Estimates for ideal, clean interfaces

Task: estimate the ML-predicted r2SCAN+rVV10 result for Pm-3m PaIr3(111) on C2/c SnNb2O6(100) (remark: this method failed a lab check: work of separation).
Answer: work per unit area to separate the interface into two free surfaces 2.24 J/m²

Q: What does ML-predicted r2SCAN+rVV10 give for SrCaSi(100) with a Cu(110) overlayer (remark: this method failed a lab check: work of separation)?
A: The work per unit area to separate the interface into two free surfaces is 1.97 J/m².

Q: What does ML-predicted r2SCAN+rVV10 give for Cr₃C₂(100) with a PdGa(110) overlayer?
A: The work per unit area to separate the interface into two free surfaces is 3.29 J/m².

Task: estimate the ML-predicted r2SCAN+rVV10 result for LuMg(100) with a V₂AlC(0001) overlayer.
Answer: work per unit area to separate the interface into two free surfaces 3.26 J/m²

Task: estimate the ML-predicted r2SCAN+rVV10 result for Cmce Ga(111) on P63/mmc Cd(0001).
Answer: work per unit area to separate the interface into two free surfaces 1.12 J/m²

Q: What does ML-predicted r2SCAN+rVV10 give for Pm-3m HfIr3(100) on Cmc21 K2Se3(010) (remark: this method failed a lab check: work of separation)?
A: The work per unit area to separate the interface into two free surfaces is 2.84 J/m².

Q: What does ML-predicted r2SCAN+rVV10 give for CuInS₂(110) with a LaCuO₃(112̄0) overlayer (remark: this method failed a lab check: work of separation)?
A: The work per unit area to separate the interface into two free surfaces is 1.42 J/m².

Q: What does ML-predicted r2SCAN+rVV10 give for Cu₂CdSiS₄(010) with a Cr₅B₃(112) overlayer (remark: this method failed a lab check: work of separation)?
A: The work per unit area to separate the interface into two free surfaces is 2.2 J/m².

Task: estimate the ML-predicted r2SCAN+rVV10 result for the B-type pentoxide-type Nb₂O₅(110)–K(110) interface (remark: this method failed a lab check: a work of adhesion's change between two substrates).
Answer: reversible work per unit area to separate the interface into two free surfaces 1.35 J/m²

Q: What does ML-predicted r2SCAN+rVV10 give for P63/mmc Sm(0001) on Pnma Cr3C(001)?
A: The work per unit area to separate the interface into two free surfaces is 3.66 J/m².

Q: What does ML-predicted r2SCAN+rVV10 give for In₄Se₃(010) with a PtGe₂(010) overlayer (remark: this method failed a lab check: work of separation)?
A: The work per unit area to separate the interface into two free surfaces is 0.59 J/m².

Q: What does ML-predicted r2SCAN+rVV10 give for CaTiO₃(010) with a MgAs₄(101) overlayer?
A: The work per unit area to separate the interface into two free surfaces is 0.76 J/m².